Estimates for ideal, clean interfaces

[ML-r2SCAN+rVV10] Fm-3m Pd(100) on Fd-3m Co3O4(100) (remark: this method failed a lab check: work of separation): W_sep = 2.5 J/m^2
[ML-r2SCAN+rVV10] Tc (10-10) deposited on Cu (100): W_sep = 3.8 J/m^2
[ML-r2SCAN+rVV10] MoP (10-11) deposited on TaS2 (0001): W_sep = 1.7 J/m^2
[ML-r2SCAN+rVV10] Li (110) deposited on NbSe2 (0001): W_sep = 2.2 J/m^2
[ML-r2SCAN+rVV10] AlN (10-10) deposited on PbBr2 (101): W_sep = 1.1 J/m^2
[ML-r2SCAN+rVV10] P63/mmc Tc(10-11) on Cmcm NiB(010): W_sep = 4.3 J/m^2
[ML-r2SCAN+rVV10] HfH2 (112) deposited on RbHoS2 (10-11) (remark: this method failed a lab check: work of separation): W_sep = 1.1 J/m^2
[ML-r2SCAN+rVV10] CoSn2 (101) deposited on TiTe2 (0001): W_sep = 0.6 J/m^2
[ML-r2SCAN+rVV10] ThCu2P2 (10-11) deposited on MoO3 (100): W_sep = 1.2 J/m^2
[ML-r2SCAN+rVV10] FePt (001) deposited on ZnAl2S4 (100) (remark: this method failed a lab check: work of separation): W_sep = 2.4 J/m^2
[ML-r2SCAN+rVV10] Im-3m Nb(110) on P-3m1 SrMg2N2(0001) (remark: this method failed a lab check: work of separation): W_sep = 1.7 J/m^2
[ML-r2SCAN+rVV10] Cu (001)–Na2O (111) interface (remark: this method failed a lab check: a work of adhesion's change between two substrates): W_sep = 0.6 J/m^2